Neural-network predictions for real and hypothetical materials (not simulated directly)

With ML-r2SCAN+rVV10, we obtain for amorphous La73Al27 oxide (remark: a learned potential made the glass) a density of 5.63 g/cm³.
With ML-r2SCAN+rVV10, we obtain for amorphous Ga16Te64Se20 (remark: a learned potential made the glass) a density of 5.38 g/cm³.
With ML-r2SCAN+rVV10, we obtain for amorphous boron silicon oxynitride (Si/(B+Si) = 0.5, N/(N+O) = 0.22) (remark: a learned potential made the glass) a density of 2.13 g/cm³.
With ML-r2SCAN+rVV10, we obtain for amorphous Ta82La18 oxide (remark: a learned potential made the glass) a density of 7.44 g/cm³.
Calculations on amorphous silicon aluminum zirconium boron oxynitride (Al/(Si+Al+Zr+B) = 0.18, Zr/(Si+Al+Zr+B) = 0.11, B/(Si+Al+Zr+B) = 0.03, N/(N+O) = 0.46) with ML-r2SCAN+rVV10 (remark: a learned potential made the glass) yield a density of 3.12 g/cm³.
Calculations on a-Ge0.43Se0.3Sb0.2Te0.07 with ML-r2SCAN+rVV10 (remark: a learned potential made the glass) yield a density of 5.24 g/cm³.
With ML-r2SCAN+rVV10, we obtain for amorphous Ge5S54Te41 (remark: a learned potential made the glass) a density of 4.02 g/cm³.
With ML-r2SCAN+rVV10, we obtain for a-Hf0.74Ta0.15Sr0.11O1.96 (remark: a learned potential made the glass) a density of 8.70 g/cm³.